Estimates, from a fitted model

Columns: ML-estimated volume modulus [GPa]; ML-estimated melting point [K]; ML-estimated θ_D [K]; ML-estimated thermal conductivity [W/(m K)]
Ag3MgPWO7 (space group P21/m) is 89 1200 290 0.9
Ge(Ta3S4)2 is 125 1900 300 2.6
SmAgS2 is 65 1500 240 0.9
Zr3SiGe2 (space group P63/mmc) is 134 2300 450 20
Sr2CaNi2(BiO4)2 is 82 1600 320 1.6
HoTi4P12 is 130 1500 570 5.8
NdZnO3 is 155 1800 420 3.4
Na4ZrO4 (space group #2) is 60 1400 440 2.9
CrV3O9 is 53 1300 420 2.9
Cu0.98Cr0.02 is 140 1300 340 190
TbMg4P12 is 60 1300 430 2.3
YGe12 is 74 850 320 14
Cs0.98K0.02Br is 15.6 900 150 0.80
In10CoAs6PSe9 is 44.0 1100 200 1.5
Ag0.85Ta0.15 is 123 1200 230 37
YSCl is 31.3 1500 250 3.2
SrAgO2 is 93 1500 350 3.4
In1.7Ga0.3Te5 is 22.7 870 170 0.44
Ni2HfO4 is 190 2300 490 6.4
C2MnS4 is 23.9 760 250 3.2
I2O7 is 28.2 460 270 5.6
Rb3Pr7O12 is 83 2000 310 1.6
Ag2IrO3 is 133 1200 230 3.4
Tb2SO6 is 127 1800 400 3.4